Estimates, from a fitted model

For each compound: ML-estimated refractive index n; ML-estimated formation enthalpy [eV/atom]
B4ZrS8 | 2.5 -0.78
Na2Ag4S3 | 2.6 -0.52
Cs9Cu3Hg2Br17Cl2 | 1.8 -1.44
Ca0.1013Cd0.3038Sr0.336Ba0.259F2 | 1.5 -3.62
K2Mn2Cr3O12 | 2.1 -1.98
Ga2Mn3Si3O12 | 1.8 -2.65
BaH5Se2N2F11 | 1.5 -1.67
Li3AgF4 | 1.4 -2.66
K4Zn3O5 | 1.7 -1.66
Sr2HfSiO6 | 1.9 -3.56
CsCuSbO4 | 1.9 -1.54
K3Fe2F9 | 1.5 -2.86
CsHg2I0.15Br4.85 [P21/m] | 2.0 -0.96
K2Ni2(MoO4)3 | 1.8 -1.93
NaCu4SbO7 | 2.2 -1.17
BaYFeCu0.95Zn0.05O4.95 [P4mm] | 2.3 -2.49
Li6Ti2O7 | 1.9 -2.73
TeH8Br6O2 | 1.9 -0.64
CsYSe2 | 2.3 -2.01
Sr2Nd2ZnW2O12 | 2.1 -2.93
RbTa3Se2O12 | 2.0 -2.29
Zn2Cu(PO4)2 [P-1] | 1.7 -2.13
NaGaTiO4 | 1.8 -2.67
K4Na6Mg3Fe5F31 | 1.4 -3.03
Cs4H3ClO3 | 1.6 -1.55
(NH4)2PbI6 | 2.2 -0.39
SrLaIn0.04Ga0.96O4 | 2.0 -3.12
Cs3VO8 | 1.7 -1.46
NaLu(IO3)4 | 1.9 -1.00
KCoS2O8 | 1.7 -1.68
CaSi0.5Ge1.5B2O8 [Pnma] | 1.7 -2.67
Al0.2In0.8N | 2.6 -0.38